Properties predicted by machine learning for known or invented materials (not calculations)

[ML-r2SCAN+rVV10] Re(0001) bonded to Ti-terminated PbTiO3(100) (remark: this method failed a lab check): work of separation = 1.91 J/m^2
[ML-r2SCAN+rVV10] Al3Sc(111) bonded to tetragonal zirconia-type ZrO2(101) (remark: this method failed a lab check): work of separation = 1.21 J/m^2
[ML-r2SCAN+rVV10] Pb(001) bonded to LaGaO3(100) (remark: this method failed a lab check): work of separation = 0.52 J/m^2
[ML-r2SCAN+rVV10] Ag(001) on Ga-ended Ti2GaC(0001) (211 MAX structure) (remark: this method failed a lab check): work of separation = 2.22 J/m^2
[ML-r2SCAN+rVV10] TiN(001) on TiSi2(010) (C49 structure) (remark: this method failed a lab check): work of separation = 1.67 J/m^2
[ML-r2SCAN+rVV10] Cu(001) on CaTiO3(100) (orthorhombic perovskite structure) (remark: this method failed a lab check): work of separation = 1.05 J/m^2
[ML-r2SCAN+rVV10] Pb(111) bonded to MoC(10−10) (remark: this method failed a lab check): work of separation = 1.66 J/m^2
[ML-r2SCAN+rVV10] Cu(001) on Mo2C(101) (ζ-Fe2N structure) (remark: this method failed a lab check): work of separation = 3.38 J/m^2
[ML-r2SCAN+rVV10] Ni(111) on Mg-ended KMgF3(001) (cubic perovskite structure) (remark: this method failed a lab check): work of separation = 0.59 J/m^2
[ML-r2SCAN+rVV10] Ni(001) on AlN(10−10) (wurtzite structure) (remark: this method failed a lab check): work of separation = 2.84 J/m^2
[ML-r2SCAN+rVV10] Au(111) on YTaO4(010) (M′-fergusonite structure) (remark: this method failed a lab check): work of separation = 0.51 J/m^2
[ML-r2SCAN+rVV10] Au(111) bonded to W2B(101) (remark: this method failed a lab check): work of separation = 3.47 J/m^2
[ML-r2SCAN+rVV10] La(111) bonded to polar orthorhombic hafnia-type ZrO2(110) (remark: this method failed a lab check): work of separation = 1.89 J/m^2
[ML-r2SCAN+rVV10] Au(001) bonded to LaInO3(100) (remark: this method failed a lab check): work of separation = 1.07 J/m^2
[ML-r2SCAN+rVV10] Nb(110) bonded to WO2(100) (remark: this method failed a lab check): work of separation = 2.91 J/m^2
[ML-r2SCAN+rVV10] Ba(110) bonded to B-terminated TiB2(0001) (remark: this method failed a lab check): work of separation = 3.16 J/m^2
[ML-r2SCAN+rVV10] Au(001) on TeO2(101) (paratellurite structure) (remark: this method failed a lab check): work of separation = 0.57 J/m^2
[ML-r2SCAN+rVV10] Mo(110) bonded to YF3(111) (remark: this method failed a lab check): work of separation = 0.88 J/m^2
[ML-r2SCAN+rVV10] Pt(111) bonded to Al-terminated Ti2AlC(0001) (remark: this method failed a lab check): work of separation = 4.85 J/m^2
[ML-r2SCAN+rVV10] Ir(001) bonded to V-terminated VB2(0001) (remark: this method failed a lab check): work of separation = 6.59 J/m^2
[ML-r2SCAN+rVV10] Zn(0001) bonded to CoSi2(111) (remark: this method failed a lab check): work of separation = 1.80 J/m^2
[ML-r2SCAN+rVV10] Pt(111) on Si-ended Mo5Si3(110) (W5Si3 structure) (remark: this method failed a lab check): work of separation = 4.17 J/m^2
[ML-r2SCAN+rVV10] Sb(0001) on PtCoO2(01−12) (delafossite structure) (remark: this method failed a lab check): work of separation = 0.95 J/m^2
[ML-r2SCAN+rVV10] Nb(110) bonded to Si2N2O(110) (remark: this method failed a lab check): work of separation = 2.55 J/m^2
[ML-r2SCAN+rVV10] CuZn(110) bonded to TiC(110) (remark: this method failed a lab check): work of separation = 3.46 J/m^2
[ML-r2SCAN+rVV10] Ru(0001) bonded to ZrSi2(001) (remark: this method failed a lab check): work of separation = 4.46 J/m^2
[ML-r2SCAN+rVV10] Co(0001) bonded to WSi2(110) (remark: this method failed a lab check): work of separation = 4.39 J/m^2
[ML-r2SCAN+rVV10] Au(001) bonded to Sr-terminated SrVO3(001) (remark: this method failed a lab check): work of separation = 1.21 J/m^2
[ML-r2SCAN+rVV10] RuAl(110) bonded to Li2SiO3(100) (remark: this method failed a lab check): work of separation = 0.55 J/m^2
[ML-r2SCAN+rVV10] Al3Sc(111) bonded to MgO(001) (remark: this method failed a lab check): work of separation = 0.63 J/m^2
[ML-r2SCAN+rVV10] Hf(0001) on ZrN(110) (rock salt structure) (remark: this method failed a lab check): work of separation = 4.06 J/m^2
[ML-r2SCAN+rVV10] Mo(110) bonded to ReB2(11−20) (remark: this method failed a lab check): work of separation = 5.67 J/m^2